# Neural-network predictions for possibly hypothetical materials (not first-principles results)

We ran ML-r²SCAN on Zn₂Au₈Mn in C2/m and found that its √⟨v_F²⟩ is 9.4 ×10⁵ m/s.
We ran ML-r²SCAN on Mn₂VTi in P4/mmm (remark: probably metallic, and in good metals electrons carry most of the heat) and found that its κph,min is 1.09 W/m·K.
We ran ML-r²SCAN on Ga₁₂Zn₆Au in R3̄ and found that its smallest principal plasma frequency is 4.85 eV.
We ran ML-r²SCAN on ZrIn₂ZnN₄ in I4̄2m and found that its maximum polar LO phonon wavenumber is 707 cm-1.
We ran ML-r²SCAN on Nb2Ir5Ge in Pbam and found that its ε2 at 1 eV excluding the intraband (Drude) term is 28.8.
When CaGeCl6 in R-3 is calculated with ML-r2SCAN + spin-orbit coupling, the spin-orbit-induced spin splitting in the valence band is 0.00 meV.
When TaNb2Fe6 in P63/mmc is calculated with ML-r²SCAN, the cohesive energy is 5.48 eV/atom.
When Fe₂₂Ti₃Y₆B₁₆ in Pm is calculated with ML-r²SCAN, the volume-normalized absorption cross section of a small nanosphere in water (700–1350 nm) is 4.53 μm²/μm³.